crystal, symmetry, system, functional, remark, result
amorphous As61S32Se7, -, -, an ML model of a learned potential, -, density 3.66 g/cm³
rhombohedral CdHgS2, R3m, H interstitial, "an ML model of the study of a defect (r2SCAN+rVV10, against HSE06's band edges)", further charges may be stable, "defect's formation energy in mid-gap, under the growth that favours it 0.76 eV"
Ge24S39Se24Te13 glass, -, -, ML-r2SCAN+rVV10, a learned potential made the glass, density 3.58 g/cm³
B0.63Si0.21N0.16 glass (ρ = 1.885 g/cm³), -, -, ML-r2SCAN+rVV10, a learned potential made the glass, formation energy 0.05 eV/atom
Ge28S57Sb15 glass, -, -, ML-r2SCAN, a learned potential made the glass, static dielectric constant 14.0
monoclinic Cs2C2O4 (cesium oxalate), P21/c, -, ML-r2SCAN, -, static dielectric constant 6.19
LaMg2Ni9, R-3m, -, ML-r2SCAN, -, formation energy -0.18 eV/atom
monoclinic As4Ba3Hf3O24Sb2, P21, -, ML-r2SCAN, -, hole mass 14.8 m_e